Estimated by a model fitted to DFT

formula & method & remark & W$_{sep}$ [J/m²] \\
\hline
La(111) on B-ended Mo2B(001) (CuAl2 structure) & ML-r²SCAN+rVV10 & this method has passed no lab check, and failed one on pairs that react & 3.1 \\
Im$\bar{3}$m W (110) with a P6$_3$/mmc TiSe (10$\bar{1}$0) overlayer & ML-r²SCAN+rVV10 & - & 2.9 \\